Estimates for ideal, clean interfaces

P-3m1 La2O2S(01-11) on R-3m LaCuO2(01-12) | ML-r2SCAN+rVV10 | work of separation per unit area 0.97 J m-2
Pt2Si(100) (I4/mmm)/Ni2B(101) (I4/mcm) interface | ML-r2SCAN+rVV10 | work of separation per unit area 3.75 J m-2
Fm-3m Co2MnGe(110) on Fm-3m Ag(110) | ML-r2SCAN+rVV10 | work of separation per unit area 2.53 J m-2
Pm-3m NiAl(110) on Pnma LaScO3(001) | ML-r2SCAN+rVV10 (remark: this method failed a lab check: work of separation) | work of separation per unit area 1.59 J m-2
Hf3Te2(001) (I4/mmm)/Zr3Si(100) (P4_2/n) interface | ML-r2SCAN+rVV10 | work of separation per unit area 1.44 J m-2
RhTe(10-10) (P6_3/mmc)/YSb(100) (Fm-3m) interface | ML-r2SCAN+rVV10 | work of separation per unit area 0.49 J m-2
AgI(110) (F-43m)/BaSrTi2O6(100) (I4mm) [perovskite (110)] interface | ML-r2SCAN+rVV10 | work of separation per unit area 0.57 J m-2
TaN(10-10) (P-62m)/VIr3(110) (Pm-3m) interface | ML-r2SCAN+rVV10 | work of separation per unit area 4.96 J m-2
FeB(110) (Pnma)/PbS(100) (Fm-3m) interface | ML-r2SCAN+rVV10 (remark: this method failed a lab check: work of separation) | work of separation per unit area 1.22 J m-2
ZrSi(010) (Cmcm)/Nb3Te4(10-10) (P6_3/m) interface | ML-r2SCAN+rVV10 | work of separation per unit area 1.5 J m-2
MoN(11-20) (P6_3mc)/Al(110) (Fm-3m) interface | ML-r2SCAN+rVV10 | work of separation per unit area 3.28 J m-2
TiO(20-1) (C2/m)/Bi2Se3(0001) (R-3m) interface | ML-r2SCAN+rVV10 (remark: this method failed a lab check: work of separation) | work of separation per unit area 1.58 J m-2